Estimates from a network trained on simulations for materials that may not exist (not simulated directly):

According to ML-HSE06 + SOC, GaAs/Si0.09375Ge0.90625 on GaAs(001) (remark: this method failed a lab check) has a CBM of Si0.09375Ge0.90625 relative to GaAs of 0.01 eV.
At the ML-HSE level, Sm_Zn in ZnMnF6 (space group R-3) (remark: further charges may be stable; 4f levels left out) shows a trap level E_t − E_v (+1/0) of 3.58 eV.
According to ML-r²SCAN, SrW2O6 (space group P1) has a bulk modulus B of 144 GPa.
According to ML-r2SCAN+rVV10, the W(110)/antimonene monolayer contact has an unrelaxed separation energy per unit area of 1.86 J/m2.
At the ML-r2SCAN+rVV10 with HSE06 band edges level, Fm-3m TiN(100) on Cmce Ba2PdF6(100) (remark: this method failed a lab check) shows an n-type barrier height of 1.07 eV.
According to ML-r²SCAN, LiCuZnGeS4 (space group Pc) has a formation energy of -0.78 eV atom⁻¹.
At the ML model of the study of a defect (r2SCAN, against HSE06's band edges) level, H_i in beryllium selenide (space group P63mc) (remark: further charges may be stable) shows a defect formation enthalpy at mid-gap E_F under the growth conditions most favourable to the defect of 2.32 eV.
At the ML-r2SCAN+rVV10 with HSE06 band edges level, the cubic SiGe(110)/cubic CsHgF3(100) heterojunction shows a VBM of SiGe relative to CsHgF3 of 1.82 eV.
At the ML-r2SCAN with HSE06 band edges level, a Lu5Si3/diamond(111) Schottky contact (remark: this method failed a lab check) shows an n-type barrier height of 4.13 eV.
According to an ML model of an optimally tuned hybrid with spin-orbit coupling, calcium zirconium sulfide (space group Pnma) has an estimated bandgap of 2.17 eV.
According to ML-HSE06, on the structure from r2SCAN, LiMnP (space group Pnma) has an optical dielectric constant ε_∞ calculated with HSE06 of 9.0.
At the ML-r2SCAN on a learned potential's paths level, silicon vacancy diffusion in La2NiSi10 (space group I4/mmm) (path: the easiest) shows an activation energy for migration of 0.46 eV.
According to ML-r²SCAN, HfRu2Bi3O12 (space group P4/mmm) has an elastic shear modulus of 79 GPa.
At the ML-HSE level, LiZr7Ti7V4O38 (space group Amm2) shows an estimated bandgap of 1.89 eV.
According to ML-HSE, V_Pr in TlPrMo2O8 (space group P4/nnc) (remark: further charges may be stable; 4f levels left out) has a trap level E_t − E_v (0/−1) of 1.14 eV.
According to ML-r²SCAN, a NbCr2/In2AsP(001) Schottky contact has an interfacial energy per unit area (γ_int) of 0.28 J/m2.
At the ML-r²SCAN level, the Al_Sc + Sc_Al antisite pair in Sr2ScAlO5 (space group Ima2) (charge: 0) shows a formation energy of a close antisite pair of 0.99 eV.
At the ML-r2SCAN0 level, strontium zincate (space group P3121) shows a high-frequency relative permittivity of 3.22.
According to ML-HSE, tin sesquiselenide (space group P21/m) has an estimated bandgap of 0.20 eV.
At the ML-r2SCAN+rVV10 level, amorphous LaTeS (atomic ratio La:Te:S = 26:39:35) (remark: a learned potential made the glass) shows a ρ of 5.31 g/cm^3.
According to ML-HSE, V_F in CsGdF4 (space group Pnma) (remark: further charges may be stable) has a trap level E_t − E_v (0/−1) of 8.19 eV.
According to ML-r2SCAN+U, a neutral O vacancy in LuMnW2O8 (space group P-6) (O-rich) has an E_form of 4.94 eV.
According to ML-r2SCAN+rVV10, Ca(111)/W-ended CuAl2-structured W2B(001) (remark: this method failed a lab check) has a work of separation W_sep of 2.38 J/m2.
According to ML-r2SCAN+rVV10, the Zr6Sn2Si (21-31) surface (space group P-62m) has a surface energy of 2.05 J/m2.